In place of calculations or measurements, all entries below give a machine-learned model's estimate of what the named method would yield. Some random noise has been added.

For the Ag_i defect at the buried interface of amorphous Ta0.8B0.2O2.3-covered Si3Ge(001) (remark: an idealized interface; a learned potential made the glass), we find the ML-r2SCAN dopant segregation energy (best interface site relative to the semiconductor interior, negative if the interface is preferred) to be -1.2 eV.
Applied to one Br atom in place of a host Si atom as a nearest neighbour of one N atom in place of a host Si atom in silicon, ML-HSE06 gives the neutral-pair binding energy (positive when the pair is more stable than its separate neutral parts) as 2.8 eV.
Based on ML-HSE06, the binding energy of the added interstitial for the complex formed when one Zr atom in an interstitial position joins the Mg3V complex in germanium (remark: all defects neutral) is estimated at about 2.63 eV.
The ML-r2SCAN result for the relaxed separation energy per unit area of aluminium diboride-type ScB2(10-11) covered first with O impurities at 7.2e14 cm⁻² and then with Mo(110) (remark: not checked against measurements) is about 1.5 J/m².
